Estimates, from a fitted model

For each compound: ML-estimated volume per atom [Å³]; ML-estimated polycrystalline bulk modulus [gigapascals]; ML-estimated thermal conductivity [W/m·K]; ML-estimated melting point [kelvins]; ML-estimated formation enthalpy [eV atom⁻¹]
Na₄Eu₂Si₉: 22 41 3.1 1066 -0.26
Cs₆Na₃GaSb₄: 40 17 0.45 844 -0.57
CaNiSi: 19.1 68 19 1395 -0.56
EuH₇C₂SO₈ (#2): 9.9 38 2.2 665 -1.4
ScBi₂BrO₄: 16.3 78 1.6 1411 -2.1
Ba₂CuSi₂S₆O: 24 51 1.0 1334 -1.7
Na₂ZnHPO₃F₄: 11.5 52 1.2 879 -2.5
CeCd₀.₆₇₉Be₀.₀₂₁Sb₂: 28 64 1.7 1490 -0.8
Na₂W₂I₂CCl₁₆: 29 10 0.71 413 -0.9
TbBi₂S₆: 24 50 1.0 1207 -0.8
Fe₂Pd: 13.3 150 63 1533 -0.07
K3Fe2Cl9: 25 19 1.3 728 -1.6
Y₅Ir₂: 26 69 1.2 1492 -0.64
WO₂Cl₂: 21 29 2.5 719 -1.6
Ta₂Hg₃S₈: 23 30 0.8 1068 -0.62
Sr₂CaSbO₆: 14.0 130 2.9 2367 -2.8
Ca₂AlTaO₆ (#14): 11.1 180 3.7 2378 -3.4
K₂MoH₂O₃F₄: 14.3 24 1.1 618 -2.2
Mg₂As₇Be₁₂ (#174): 13.9 80 7.8 1529 -0.23
C₁₈H₂S₂F₅NO₂: 12.3 12 2.6 590 -0.29
Fe₁.₂Mn₀.₈Al₃Ge₃H₃O₁₄: 10.0 130 3.0 1375 -2.2
BaTb6AgAsS12: 22 68 0.73 1568 -1.9
KC₄OF₉: 13.1 9 1.2 294 -1.7
Ta₂CuZn₂O₈: 11.4 150 2.6 1699 -2.4